At the ML-r2SCAN+rVV10 level, BaThAs2 (space group R3c, No. 161) shows a hole effective mass m_h* in the (001) plane of 0.56 m_0.

At the ML-r2SCAN+rVV10 level, CuC8H16S4Br (space group I4) shows a hole effective mass m_h* in the (001) plane of 26.1 m_0.

According to ML-r2SCAN+rVV10, Na2CdTeS (space group P3m1) has a hole effective mass m_h* in the (001) plane of 0.66 m_0.

According to ML-r²SCAN, CsRa2Ta3O10 (space group P4/mmm, No. 123) has a hole effective mass m_h* in the (001) plane of 2.00 m_0.

At the ML-r2SCAN+rVV10 level, SnSb6Te10 (space group R-3m, No. 166) shows a hole effective mass m_h* in the (001) plane of 0.111 m_0.

At the ML-r²SCAN level, TlBaNp2O7 (space group P4/mmm, No. 123) shows a hole effective mass m_h* in the (001) plane of 5.3 m_0.

At the ML-r²SCAN level, Sr2Mn2AsPH2 (space group P4/nmm) shows a hole effective mass m_h* in the (001) plane of 0.65 m_0.

At the ML-r2SCAN+rVV10 level, BaPH (space group R3m, No. 160) shows a hole effective mass m_h* in the (001) plane of 0.72 m_0.

According to ML-r2SCAN+rVV10, Ba3TeS2 (space group P-3m1, No. 164) has a hole effective mass m_h* in the (001) plane of 0.76 m_0.

According to ML-r²SCAN, GdZnHgHS3 (space group P63/mmc) has a hole effective mass m_h* in the (001) plane of 0.72 m_0.

At the ML-r²SCAN level, lithium borofluoride (space group P4/mmm, No. 123) shows a hole effective mass m_h* in the (001) plane of 6.9 m_0.

At the ML-r²SCAN level, Na2SrP4O12 (space group I-4, No. 82) shows a hole effective mass m_h* in the (001) plane of 17.4 m_0.

According to ML-r²SCAN, Sr5Au2O8 (space group I4/mmm, No. 139) has a hole effective mass m_h* in the (001) plane of 1.62 m_0.

According to ML-r²SCAN, Ca2CuPoO6 (space group I4/mmm, No. 139) has a hole effective mass m_h* in the (001) plane of 1.21 m_0.

According to ML-r²SCAN, Sr5As3H (space group P63/mcm) has a hole effective mass m_h* in the (001) plane of 0.42 m_0.

According to ML-r2SCAN+rVV10, CaSnTe2 (space group P4/mmm, No. 123) has a hole effective mass m_h* in the (001) plane of 0.090 m_0.

At the ML-r2SCAN+U+rVV10 level, K3PbMn2Br9 (space group P-3m1, No. 164) shows a hole effective mass m_h* in the (001) plane of 1.33 m_0.

At the ML-r2SCAN+rVV10 level, NaRbCaBr4 (space group I4mm, No. 107) shows a hole effective mass m_h* in the (001) plane of 3.2 m_0.

At the ML-r²SCAN level, ScCu2InO4 (space group P-3m1, No. 164) shows a hole effective mass m_h* in the (001) plane of 2.01 m_0.

At the ML-r²SCAN level, Ba3Gd2O6 (space group I4/mmm) shows a hole effective mass m_h* in the (001) plane of 1.36 m_0.

At the ML-r2SCAN+rVV10 level, Sr3CaH4I4 (space group P4mm, No. 99) shows a hole effective mass m_h* in the (001) plane of 1.47 m_0.

According to ML-r²SCAN, Ra2YNbS6 (space group I4/m) has a hole effective mass m_h* in the (001) plane of 1.09 m_0.

According to ML-r²SCAN, alpha-TaPO5 has a hole effective mass m_h* in the (001) plane of 2.91 m_0.

According to ML-r2SCAN+rVV10, Sr2BeAs2 (space group P42/mcm) has a hole effective mass m_h* in the (001) plane of 0.47 m_0.